Thanks — so TiZnNi2As2 (F-43m) has an ML-estimated Debye temperature θ_D of 346 K, right?
- H9Ni5Hg2NCl4O2: ML-estimated volume per atom ~ 11.8 Å^3
Datasheet — Zn0.96Al0.04Au
ML-estimated elastic constant C44 ........ 28.6 gigapascals
Likewise, Y3Si4Ag3 possesses an ML-estimated Debye temperature of 450 K.
Right, the ML-estimated bulk modulus of Ag7C3 is 90 GPa.
We take the ML-estimated Debye characteristic temperature of SmAuGa2 to be 297 kelvin.
In VCsSe6, ML-estimated bandgap is 0.54 eV.
Keep in mind that the ML-estimated compression modulus of In2Sc3N5 is 276 GPa.
Worth remembering: Ga2InP3 has an ML-estimated lattice thermal conductivity κ_L of 19 W/(m K).
yeah tetragonal Cu0.75Ag0.2In0.85Sm0.15Te2 (I-42d, no. 122) has an ML-estimated total thermal conductivity of 1.08 W/(m K)
Chapter 3 focuses on CuTaCs2Se4, with an ML-estimated band gap of 1.01 electron volts.
Reminder to self: ML-estimated band gap E_g of In1.39Ga0.61HgSe4 = 1.49 eV.